Machine-learning estimates, not calculations

Q: What does ML-predicted r²SCAN+rVV10 give for a NiAl(110)/CuAlTe$_{2}$(110) junction (remark: this method failed a lab check: work of separation)?
A: The work of separation is 1.1 J/m2.

Q: What does ML-predicted r²SCAN+rVV10 give for a ZrRh$_{3}$(111)/Ba$_{5}$Nb$_{4}$O$_{15}$(0001) junction (remark: this method failed a lab check: work of separation)?
A: The work of separation is 1.5 J/m2.

Q: What does ML-predicted r²SCAN+rVV10 give for a SrSn$_{2}$As$_{2}$(0001)/HfGe$_{2}$(010) junction?
A: The work of separation is 1.1 J/m2.

Task: estimate the ML-predicted r²SCAN+rVV10 result for a ZrRh$_{3}$(111)/Pt(111) junction.
Answer: work of separation 5.1 J/m2

Q: What does ML-predicted r²SCAN+rVV10 give for SnO$_{2}$(110) covered by Cu$_{3}$Au(111) (remark: this method failed a lab check: a work of adhesion's change between two substrates)?
A: The work of separation is 1.6 J/m2.

Q: What does ML-predicted r²SCAN+rVV10 give for a Ti$_{3}$AlC(100)/LiAlGe(110) junction (remark: this method failed a lab check: work of separation)?
A: The work of separation is 2.3 J/m2.

Q: What does ML-predicted r²SCAN+rVV10 give for a Ni$_{2}$B(101)/Ba$_{2}$ZnAs$_{2}$(110) junction (remark: this method failed a lab check: work of separation)?
A: The work of separation is 1.4 J/m2.

Task: estimate the ML-predicted r²SCAN+rVV10 result for a tetragonal YSi$_{2}$(001)/MnPd(001) junction.
Answer: work of separation 4.2 J/m2

Task: estimate the ML-predicted r²SCAN+rVV10 result for an Y$_{2}$Ti$_{2}$O$_{7}$(100)/Cs$_{2}$SnCl$_{6}$(100) junction.
Answer: work of separation 0.6 J/m2

Q: What does ML-predicted r²SCAN+rVV10 give for a HfC(100)/PtSb(10$\bar{1}$0) junction?
A: The work of separation is 1 J/m2.

Q: What does ML-predicted r²SCAN+rVV10 give for Pm-3m MgPd(100) on Fm-3m HfB12(111)?
A: The work of separation is 3.5 J/m2.

Q: What does ML-predicted r²SCAN+rVV10 give for a LaS(100)/HoTe(100) junction?
A: The work of separation is 1.3 J/m2.

Task: estimate the ML-predicted r²SCAN+rVV10 result for a PtF$_{4}$(110)/SrMoO$_{4}$(101) junction.
Answer: work of separation 0.8 J/m2

Task: estimate the ML-predicted r²SCAN+rVV10 result for a Nb$_{2}$O$_{5}$(100)/TeO$_{3}$(0001) junction.
Answer: work of separation 1.9 J/m2

Q: What does ML-predicted r²SCAN+rVV10 give for Pd-ended PdCoO$_{2}$(0001) covered by Re(0001) (remark: this method has passed no lab check, and failed one on pairs that react)?
A: The work of separation is 5.6 J/m2.

Task: estimate the ML-predicted r²SCAN+rVV10 result for a Re(0001)/Co$_{2}$B(101) junction.
Answer: work of separation 5.2 J/m2